However they are worded, all statements below give machine-learned estimates of the named method's results, not calculations or measurements. Some random noise has been added.

For Ag(111) on delafossite-type PtCoO2(01-12) with 9.3e14 atoms/cm² of B between them (remark: not checked against measurements), ML-estimated r2SCAN gives the relaxed interfacial work of separation as 1.4 J/m².
Using ML-estimated r2SCAN+rVV10, we find that the relaxed film-substrate work of separation for Cr(110) on rock salt-type NaCl(001) with 6.5e14 atoms/cm² of S trapped beneath the film (remark: this method failed a lab check: a work of adhesion's change between two substrates) is 0.32 J/m².
We report the ML-estimated r2SCAN+rVV10 relaxed work of adhesion for a film of Ir(111) on baddeleyite-type ZrO2(111) with Cl impurities at 1.0e15 cm⁻² at the interface (remark: this method failed a lab check: a work of adhesion's change between two substrates) as about 0.40 J/m2.
The predicted relaxed work of adhesion for Ca(111) on B-ended W2B(001) (CuAl2 structure) with O impurities at 1.1e15 cm⁻² between them (remark: not checked against measurements), using ML-estimated r2SCAN, is about 0.19 J/m2.
The ML-estimated r2SCAN functional places the interfacial work of separation for Ir(111) deposited over N at 8.6 atoms per nm² on anti-CdI2-type Ta2C(0001) (remark: not checked against measurements) at about 2.2 J/m2.
System: the Ta(110)/Al-ended Ti2AlN(0001) (211 MAX structure) stack with an amount of C equivalent to 0.80 ML between the layers (remark: this method has passed no lab check, and failed one on pairs that react); functional: ML-estimated r2SCAN+rVV10; relaxed separation work: 3.2 J/m².
At the ML-estimated r2SCAN level, the relaxed film-substrate work of separation for Au(111) on Mo-ended Mo2B(001) (CuAl2 structure) with 3.3 C atoms per square nanometre where the two meet (remark: not checked against measurements) is 2.05 J/m².
